# Learned estimates of DFT results (not simulated directly)

We ran ML-r2SCAN+rVV10 on Cs₃Sr₅SiSb₂P₇ (#62) and found that its energy separation between the two highest valence bands is 0.00 eV. When Cs₂NaInSb₂ (#5) is calculated with ML-r2SCAN+rVV10, the energy separation between the two highest valence bands is 0.05 eV. We ran ML-r2SCAN+rVV10 on Mo5H7C2N7 (P-1) and found that its energy separation between the two highest valence bands is 0.28 eV. When GeSb2O7 (Fmm2) is calculated with ML-r2SCAN+rVV10, the energy separation between the two highest valence bands is 0.09 eV. When Mn₄Bi₃F₁₇ (#1) is calculated with ML-DFT (r2SCAN), the energy separation between the two highest valence bands is 0.04 eV. When Li₁₀Ga₂SeO₇ (#62) is calculated with ML-DFT (r2SCAN), the energy separation between the two highest valence bands is 0.00 eV. When ZnInGaTe₂Se₂ (#5) is calculated with ML-r2SCAN+rVV10, the energy separation between the two highest valence bands is 0.09 eV. We ran ML-DFT (r2SCAN) on CaSbO₂Br (#11) and found that its energy separation between the two highest valence bands is 0.75 eV. We ran ML-r2SCAN+rVV10 on Cs₃In₂Cl₉ (#167) and found that its energy separation between the two highest valence bands is 0.00 eV. We ran ML-DFT (r2SCAN) on MgSc₂SiO₆ (#146) and found that its energy separation between the two highest valence bands is 0.02 eV. When C₄H₁₀Cl₂N₆O₄Zn (#14) is calculated with ML-r2SCAN+rVV10, the energy separation between the two highest valence bands is 0.00 eV. We ran ML-DFT (r2SCAN) on KRb₂PuO₅ (#17) and found that its energy separation between the two highest valence bands is 0.00 eV. When B₈H₁₃F₂N₃O₃S (#4) is calculated with ML-r2SCAN+rVV10, the energy separation between the two highest valence bands is 0.00 eV. When C₁₆H₂₀I₄CdN₆O₈ (#2) is calculated with ML-r2SCAN+rVV10, the energy separation between the two highest valence bands is 0.04 eV. We ran ML-DFT (r2SCAN) on Ca₂NH (#164) and found that its energy separation between the two highest valence bands is 0.01 eV. When KTbPdO3 (C2/m) is calculated with ML-DFT (r2SCAN), the energy separation between the two highest valence bands is 0.01 eV. When SbSeCl (#62) is calculated with ML-r2SCAN+rVV10, the energy separation between the two highest valence bands is 0.01 eV. When Rb2Pd(NO2)2I2 (Cmce) is calculated with ML-DFT (r2SCAN), the energy separation between the two highest valence bands is 0.04 eV. When CsCaInCl6 (P21) is calculated with ML-r2SCAN+rVV10, the energy separation between the two highest valence bands is 0.00 eV. We ran ML-r2SCAN+rVV10 on BaScAuTe₃ (#63) and found that its energy separation between the two highest valence bands is 0.09 eV. When C₆H₆BrNaO₃S (#14) is calculated with ML-r2SCAN+rVV10, the energy separation between the two highest valence bands is 0.00 eV. When Li₃ZrF₇ (#8) is calculated with ML-DFT (r2SCAN), the energy separation between the two highest valence bands is 0.02 eV. When Hf₂OS₃ (#12) is calculated with ML-DFT (r2SCAN), the energy separation between the two highest valence bands is 0.10 eV. We ran ML-r2SCAN+rVV10 on C₄H₇InO₅ (#63) and found that its energy separation between the two highest valence bands is 0.00 eV.